Surrogate-model predictions

1. wolframite-type InNbO4(010) on orthorhombic Cs2P3(001): estimated r²SCAN+rVV10 ideal work of separation (W_sep) 0.32 J m-2
2. orthorhombic ZrGe2(010) on tetragonal InGaP2(100) [zincblende (110)]: estimated r²SCAN+rVV10 (remark: this method failed a lab check: work of separation) ideal work of separation (W_sep) 1.76 J m-2
3. fcc Cu(111) on orthorhombic Pd3S(001): estimated r²SCAN+rVV10 ideal work of separation (W_sep) 2.49 J m-2
4. Pnma Pt2Ge3(100) on Fm-3m Mg2Ge(110): estimated r²SCAN+rVV10 (remark: this method failed a lab check: work of separation) ideal work of separation (W_sep) 1.91 J m-2
5. wurtzite-stannite Cu2HgSiSe4(010) on orthorhombic YCuS2(001): estimated r²SCAN+rVV10 ideal work of separation (W_sep) 0.46 J m-2
6. tetragonal WSi2(001) on tetragonal V8N(100): estimated r²SCAN+rVV10 ideal work of separation (W_sep) 4.99 J m-2
7. trigonal CaZn2As2(0001) on cubic MgS(100): estimated r²SCAN+rVV10 ideal work of separation (W_sep) 0.62 J m-2
8. La(001) coating on NbN(110): estimated r²SCAN+rVV10 (remark: this method has passed no lab check, and failed one on pairs that react) separation work 3.08 J m-2
9. trigonal Ac2O3(0001) on cubic BaSnO3(100): estimated r²SCAN+rVV10 ideal work of separation (W_sep) 1.8 J m-2
10. cubic LuS(100) on MgCu2-type YNi2(100): estimated r²SCAN+rVV10 ideal work of separation (W_sep) 1.94 J m-2
11. cubic CoGa(110) on orthorhombic TiSi(001): estimated r²SCAN+rVV10 ideal work of separation (W_sep) 2.79 J m-2
12. trigonal Mg3Sb2(10-11) on rhombohedral RbLuS2(0001): estimated r²SCAN+rVV10 ideal work of separation (W_sep) 0.24 J m-2
13. B2 PrHg(111) on hexagonal BaNiO3(10-10): estimated r²SCAN+rVV10 (remark: this method failed a lab check: work of separation) ideal work of separation (W_sep) 3.46 J m-2
14. cubic CdSe(100) on cubic LaP(100): estimated r²SCAN+rVV10 ideal work of separation (W_sep) 1.05 J m-2
15. cubic PrH2(110) on CrB-type TaB(001): estimated r²SCAN+rVV10 ideal work of separation (W_sep) 2.35 J m-2
16. hexagonal TaB2(0001) on orthorhombic CoGe2(201): estimated r²SCAN+rVV10 ideal work of separation (W_sep) 4.52 J m-2
17. Pnma Co2Si(001) on Pnma ZrPtGe(101): estimated r²SCAN+rVV10 ideal work of separation (W_sep) 3.55 J m-2
18. kesterite-type Cu2ZnSnS4(001) on orthorhombic CdP2(100): estimated r²SCAN+rVV10 ideal work of separation (W_sep) 0.79 J m-2
19. monoclinic HfTe3(001) on cubic NdSe(100): estimated r²SCAN+rVV10 ideal work of separation (W_sep) 1.1 J m-2
20. CuPd(110) coating on BeAl2O4(100): estimated r²SCAN+rVV10 (remark: this method failed a lab check: a work of adhesion's change between two substrates) separation work 1.56 J m-2
21. La(111) coating on ZrSi(210): estimated r²SCAN+rVV10 (remark: this method has passed no lab check, and failed one on pairs that react) separation work 2.25 J m-2
22. zircon-type ThSiO4(110) on tetragonal RbN3(101): estimated r²SCAN+rVV10 ideal work of separation (W_sep) 0.8 J m-2
23. cubic NiAl(110) on orthorhombic Pd3Te2(010): estimated r²SCAN+rVV10 ideal work of separation (W_sep) 2.23 J m-2
24. tetragonal Ti5Si4(001) on γ-Ni(111): estimated r²SCAN+rVV10 ideal work of separation (W_sep) 3.91 J m-2